crystal; symmetry; method; r2SCAN gap without the coupling [eV]
Ag1 F8 La1 Sr2; I4/mmm; ML-DFT-r2SCAN; 3.98
Ca3Hf8Mg9Sn4O36; P-42m; ML-DFT-r2SCAN; 4.44
Cr1 Cs4 O5; P-1; ML-DFT-r2SCAN; 1.96
Bi4 In6 Na16 O9 Se2; P63/m; ML-DFT-r2SCAN; 0.99
O9 Ru1 S3; Cc; ML-DFT-r2SCAN; 1.36
Ge4 Ra1 S3; Cmcm; ML-DFT-r2SCAN; 0.62
B2 H26 N2 O8 Si16; P1; ML-DFT-r2SCAN; 3.21
Ca1 Lu1 O1 P1; P63mc; ML-DFT-r2SCAN; 1.37
Hf1 In3 Li3 S8; R-3m; ML-DFT-r2SCAN; 1.83
As2 O3 Sb4 Se3 Sr15; P4/mmm; ML-DFT-r2SCAN; 1.15
C10H18N4O3; Cmcm; ML-DFT-r2SCAN; 2.75
N1 P1 Sr3; P21; ML-DFT-r2SCAN; 1.25
Ca2SiGeTe5; Cmc21; ML-DFT-r2SCAN; 0.63
Hg1 La4 O13 Si3; P63; ML-DFT-r2SCAN; 3.31
Cd4Sb6O19; I23; ML-DFT-r2SCAN; 1.74
Ag1 Ba1 Li1 Se1 Te2; Cmcm; ML-DFT-r2SCAN; 0.61